Neural-network predictions for materials that may not exist (not calculations):

Q: What does ML-r2SCAN meta-GGA give for amorphous Al0.48Zr0.27W0.25Ox (remark: a learned potential made the glass)?
A: The zero-frequency dielectric constant is 12.

Q: What does ML-r2SCAN meta-GGA give for amorphous W0.94Ti0.06Ox (remark: a learned potential made the glass)?
A: The zero-frequency dielectric constant is 13.

Task: estimate the ML-r2SCAN meta-GGA result for amorphous Sn0.3Zn0.24Al0.23Mg0.23Ox (remark: a learned potential made the glass).
Answer: zero-frequency dielectric constant 12

Q: What does ML-r2SCAN meta-GGA give for amorphous Si0.71Ti0.16Li0.13Ox (remark: a learned potential made the glass)?
A: The zero-frequency dielectric constant is 5.6.